These notes report only estimates from a machine-learned model of what the named methods would give, not calculations or measurements. Some random noise has been added.

Based on surrogate HSE06, the incremental interstitial binding energy for a single InV defect in Si after capturing one Zn atom in an interstitial position (remark: all defects neutral) is estimated at 3.7 eV.
For silicon containing Be on a host lattice site and the Zr-on-Si substitution as nearest neighbours, we find the surrogate HSE06 pair binding energy (neutral charge states, negative if unbound) to be 1.7 eV.
The surrogate HSE06 prediction for the binding energy (cost of moving the two defects far apart, all species neutral) of an interstitial C atom directly beside the Mo_Ge substitutional defect in Ge is 3.2 eV.
Estimated binding energy for one vanadium atom in an interstitial position paired with one C atom in place of a host Si atom at nearest-neighbour distance in Si (remark: all defects neutral) (surrogate HSE06): about 0.4 eV.
Evaluating the pair binding strength (energy by which the neutral pair lies below its separate neutral constituents) for Sn occupying one Si site with Fe at an interstitial site as its nearest neighbour in SiGe, ordered as zinc blende (the real alloy is random) with surrogate HSE06 gives 0.3 eV.
Applied to the dopant-decorated vacancy In3V in silicon after capturing the Au_i defect, surrogate HSE06 gives the attachment energy (one extra neutral interstitial joining a neutral cluster, positive if bound) as about 3.0 eV.
Applied to the complex formed when one Nb atom in an interstitial position joins the Be2V complex in silicon, surrogate HSE06 gives the interstitial trapping energy (energy before capture minus energy after, neutral charge states throughout) as 2.3 eV.
